According to ML-r²SCAN, CaTiGe4 (space group C2, no. 5) has a lowest plasma frequency of 2.3 eV.

At the ML-r²SCAN+U and HSE06 level, MgCa3Mn2O8 (space group P4mm, no. 99) shows a largest shear d of 2.8 pC/N.

At the ML-r²SCAN+SOC level, U4Ta3SbH12O28 (space group P1, no. 1) shows a conduction spin splitting of 16 meV.

At the ML-r²SCAN+rVV10 level, Ni (111) on a W-terminated CuAl2-structured W2B (001) substrate (remark: this method failed a lab check) shows a work of adhesion (at most twice the metal's surface energy) of 5.0 J/m².